Estimates from a network trained on simulations for real and hypothetical materials

With ML-r²SCAN, we obtain for a (011)-oriented HgRhLa surface (Cmcm, No. 63) a surface energy per unit area of 0.86 J m-2.